Machine-learning estimates for known or invented materials (not simulated directly):

We ran ML-r²SCAN with HSE06 band edges on the O$_\text{N}$ defect in Ca(N$_3$)$_2$ (P2$_1$/m) (remark: further charges may be stable) and found that its transition level above valence band (+1/0) is 1.88 eV.

We ran ML-DFT (r2SCAN) on HoPt$_7$Sb$_2$Si$_2$ (I4/mmm) and found that its plasma frequency is 4.20 eV.

We ran ML-DFT (r2SCAN) on a (11$\bar{2}$0)-oriented Al$_3$Cu$_8$Si$_4$ surface (P6$_3$mc) and found that its work function is 4.51 eV.

When glassy Ti$_{17.2}$La$_{14.6}$Lu$_{4.8}$O$_{63.4}$ is calculated with ML-r²SCAN+rVV10 (remark: a learned potential made the glass), the Young's modulus is 99 GPa.

We ran ML-r²SCAN+U on Sr$_3$ZnNiO$_6$ (C2/c) (remark: without LO-TO splitting) and found that its highest zone-center phonon frequency is 612 cm⁻¹.

When the SrHfO$_3$/BaGe$_{0.5}$Sn$_{0.5}$O$_3$ interface, strained to KNbO$_3$ (001) is calculated with an ML model of a dielectric-dependent hybrid+SOC (remark: this method failed a lab check), the electron barrier from the first layer into the second is -4.04 eV.

We ran ML-r²SCAN with HSE06's shift on amorphous Zr39In35Te24Se2 (remark: a learned potential made the glass; this method failed a lab check) and found that its predicted Tauc gap is 1.75 eV.

We ran ML-DFT (r2SCAN) on a (10$\bar{1}$4)-oriented Li$_2$LuHfN$_3$ surface (R3m) and found that its ionization potential is 3.46 eV.

We ran ML-r²SCAN+rVV10 on KCl (100) grown on WSe$_2$ (0001) (remark: this method failed a lab check) and found that its work of separation is 0.23 J/m².

When Mo (111) grown on monoclinic MoO$_2$ (010) is calculated with ML-r²SCAN+rVV10 (remark: this method failed a lab check), the work of separation is 2.82 J/m².

We ran ML-r²SCAN+rVV10 with HSE06 band edges on Fm-3m NaCl(100) on Ia-3 In2O3(110) and found that its valence offset (film less substrate) is -0.88 eV.

We ran ML-r²SCAN+rVV10 on glassy Ti$_{14.9}$La$_{10.7}$Ga$_{7.2}$Zn$_{5.3}$O$_{61.9}$ (remark: a learned potential made the glass) and found that its formation energy is -3.06 eV/atom.

We ran ML-r²SCAN+rVV10 on HfO$_2$ (001) (Pbca) grown on AlInN$_2$ (100) [wurtzite (11-20)] (remark: this method failed a lab check) and found that its work of separation is 3.00 J/m².

When the β-In$_{0.5}$Al$_{0.5}$GaO$_3$/β-In$_{0.25}$Al$_{0.75}$GaO$_3$ interface, strained to β-Al$_{0.5}$Ga$_{1.5}$O$_3$ (010) is calculated with an ML model of a dielectric-dependent hybrid+SOC (remark: this method failed a lab check), the electron barrier from the first layer into the second is 0.68 eV.

When Sb24IrO47 (P1) is calculated with ML-DFT (PBEsol), the bulk modulus is 54 GPa.

When In0.125Al0.125Ga0.75P/Al0.875Ga0.125As on InP(110) is calculated with ML-HSE06+SOC (remark: this method failed a lab check), the electron barrier from the first layer into the second is 0.41 eV.

When SrNb$_3$O$_6$ (Immm) is calculated with ML-DFT (r2SCAN), the mean linear thermal expansion at 300 K is 7.0 ppm/K.

When the V$_\text{N}^{×}$ defect in Zn$_2$InPN$_4$ (I$\bar{4}$) (N-rich) is calculated with ML-DFT (r2SCAN), the formation energy is 2.74 eV.

When the Sb$_\text{Se}$ defect in Ba$_2$B$_4$Se$_{13}$ (P2$_1$/c) is calculated with ML-DD-RSH-CAM (remark: further charges may be stable), the transition level above valence band (+1/0) is 0.85 eV.

We ran ML-r²SCAN0 on YPtF$_7$ (P2$_1$) and found that its static dielectric constant is 5.76.

We ran ML-r²SCAN+rVV10 on PdCu$_2$P$_2$ (P6$_3$/mmc) and found that its predicted band gap is 0.00 eV.

We ran ML-DFT (r2SCAN) on glassy Si$_{20.3}$Al$_{8.1}$Ta$_{5.4}$O$_{66.2}$ (remark: a learned potential made the glass) and found that its formation energy is -2.95 eV/atom.

When the (0001) surface of Sc4Ni2CuGa (R-3m) is calculated with ML-RPBE, the adsorption energy of N by RPBE is -1.79 eV.

We ran ML-r²SCAN+rVV10 with HSE06 band edges on Al3Sc(111) on BaO(001) (rock salt structure) and found that its electron barrier is 0.38 eV.